Estimates, from a fitted model

Columns: ML-estimated C_12 [gigapascals]; ML-estimated volume per atom [Å³]
ReGe = 148 14.80
Al2Ag2B2O7 = 86 11.60
Nb0.63Mn0.37 = 124 15.68
Cr5Ge3 = 52 13.34
Fe0.59Ni0.41 = 123 11.75
GaVO4 (P3121) = 27.4 13.74
Al0.77Pb0.23 (Fm-3m, cubic) = 51 20.4
Mn2.43Fe0.47Ca0.1128Cd0.0072Al1.98Si3O12 = 111 9.82
Mn0.26Fe0.74 = 109 11.94
Ca0.12Y1.485Mn2.43Al0.495Fe0.47Si3O12 = 97 11.48
B(NO3)3 = 7.4 12.30
Zr0.2V0.8C0.94 = 121 10.07
GdCr5Mo2O15 = 121 10.89
CsRbCl2 = 7.9 35.8
AlZn2 = 54 15.51
Ni1.29Pd1.71 = 132 13.29
YbZn3I3Cl6 = 8.8 30.9
Sr4.75Ni0.25Si3 = 21.4 31.1
PbSr0.18Nb0.82O3 = 61 14.21
Ca3BPO3 = 46.5 16.35
CrGaCu2 (Fm-3m, cubic) = 112 13.05
YbCo3 = 90 14.24
BaBrCl = 19.2 31.3
Al0.8V6.32S0.088Nb0.792 = 118 14.42
Pt0.3Re0.7 = 254 14.66
Sr2HfO4 = 72 14.94
Rb2Pb3Br8 = 11.7 33.4
BeRuP = 119 11.38
Cs3Cu3Ag2Sn2F19 = 24.8 16.40
CoAlCu2 = 122 12.03
Nb0.98P0.02N0.98 = 126 10.55
ZnIn2Hg5Se9 = 34.4 27.4